Surrogate-model predictions

[ML-predicted HSE06] sapphire (Al2O3), P in place of one Al atom beside substitutional Be on the Al sublattice: binding energy (positive if they attract) (Be_Al(+1) + P_Al(+2) → Be_Al–P_Al(+3)) = -0.15 eV
[estimated HSE06] bulk 2H-WS2, one Se atom in place of a host S atom immediately neighbouring Nb substituting for W: energy gain upon Nb_W(-1) + Se_S(0) → Nb_W–Se_S(-1) = -0.06 eV